Neither calculated nor measured, every value below is a machine-learned model's estimate of what the named method would find. Some random noise has been added.

Using ML-predicted HSE06, we find that the pair binding strength (energy by which the neutral pair lies below its separate neutral constituents) for the aluminum-on-W substitution immediately neighbouring an adsorbed palladium atom in ML WSe2 is 2.3 eV.
Entry for the (Mo_In + Pd_i) complex in bixbyite indium oxide (Ia-3, no. 206): ML-predicted HSE06 pair binding energy for neutral pair from neutral constituents (energy released on pairing) = 0.4 eV.
The pair binding energy for neutral defects (energy released on pairing) for Au on In's site next to H on O's site in InGaZnO4 (P2/m, an ordered alloy), according to ML-predicted HSE06, is 0.7 eV.
The ML-predicted HSE06 complex binding energy (> 0 is attractive) for neutral pair from neutral constituents for the Bi–P complex (Bi_Sn–P_O) in cassiterite (SnO2) is about 3.16 eV.
[ML-predicted HSE06] The complex binding energy (> 0 is attractive) for neutral pair from neutral constituents for the Cr–Cu complex (Cr_Si–Cu_i) in alpha-quartz SiO2 is 5.0 eV.
According to ML-predicted HSE06, the E_bind (positive = bound) for neutral defects for the Te–C complex (Te_O–C_i) in cubic Y2O3 (Ia-3) equals about 0.9 eV.
For interstitial Na next to interstitial Na in h-BN (P63/mmc), we find the ML-predicted HSE06 pair binding energy (isolated defects minus complex) for neutral pair from neutral constituents to be 1.57 eV.
Density functional theory with ML-predicted HSE06 puts the pair binding energy for neutral pair from neutral constituents (positive means attraction) for a complex of sulfur at the oxygen position and an interstitial ruthenium atom (S_O–Ruᵢ) in θ-Al₂O₃ (C2/m) at about 0.1 eV.
The ML-predicted HSE06 number for the E_bind for neutral pair from neutral constituents (positive = bound) of the Na_Cu-Si_O complex in cuprite (dicopper oxide) is -1.29 eV.
